Q: What does ML-r²SCAN+rVV10 give for bilayer Zr5P2I4 (remark: this method failed a lab check)?
A: The work of separation is 0.316 J/m².

Task: estimate the ML-r²SCAN+rVV10 result for CuSe (2L) (remark: this method failed a lab check).
Answer: work of separation 0.374 J/m²

Task: estimate the ML-r²SCAN+rVV10 result for TcI3 (2L) (remark: this method failed a lab check).
Answer: work of separation 0.237 J/m²

Q: What does ML-r²SCAN+rVV10 give for bilayer OsTe3 (remark: this method failed a lab check)?
A: The work of separation is 0.543 J/m².

Q: What does ML-r²SCAN+rVV10 give for bilayer Bi2S3 (remark: this method failed a lab check)?
A: The work of separation is 0.271 J/m².

Q: What does ML-r²SCAN+rVV10 give for BaSnF4 (2L) (remark: this method failed a lab check)?
A: The work of separation is 0.322 J/m².

Task: estimate the ML-r²SCAN+rVV10 result for La2PBr2 (2L) (remark: this method failed a lab check).
Answer: work of separation 0.203 J/m²

Q: What does ML-r²SCAN+rVV10 give for MnCl(OH) (2L) (remark: this method failed a lab check)?
A: The work of separation is 0.413 J/m².

Task: estimate the ML-r²SCAN+rVV10 result for LiInBr4O12 (2L) (remark: this method failed a lab check).
Answer: work of separation 0.510 J/m²

Task: estimate the ML-r²SCAN+rVV10 result for TiGeTe (2L) (remark: this method failed a lab check).
Answer: work of separation 0.462 J/m²

Task: estimate the ML-r²SCAN+rVV10 result for MoBr2 (2L) (remark: this method failed a lab check).
Answer: work of separation 0.217 J/m²

Q: What does ML-r²SCAN+rVV10 give for HfAgAs2Se6 (2L) (remark: this method failed a lab check)?
A: The work of separation is 0.310 J/m².